Output of a DFT surrogate for known or invented materials

With ML-r2SCAN, we obtain for RuLaPN (space group P4/nmm) a shear modulus μ of 92 GPa.

With an ML model of a dielectric-dependent hybrid+SOC, we obtain for the K0.5Ag0.5Nb0.75Sb0.25O3/NaNbxSb1−xO3 (x = 0.5) heterojunction, coherently strained to (001)-oriented SrTiO3 (remark: this method failed a lab check) a valence-band edge of K0.5Ag0.5Nb0.75Sb0.25O3 above that of NaNb0.5Sb0.5O3 of 0.78 eV.

Calculations on Au8Mg (space group I4/mmm) with ML-r2SCAN yield a Drude plasma frequency of 7.43 eV.

Calculations on amorphous Ge29Sb30Se18Te23 with ML-r2SCAN+rVV10 (remark: a learned potential made the glass) yield a gravimetric density of 5.51 g/cm^3.